crystal  space group  theory  result
cubic iridium(111) deposited on trigonal praseodymium oxyselenide (0001)  -  ML-r²SCAN+rVV10  shortest interfacial contact distance 2.13 Å
Ag2CoZr2S6  P-31m  ML-r²SCAN  energy separation to the next conduction band of the same spin 0.17 eV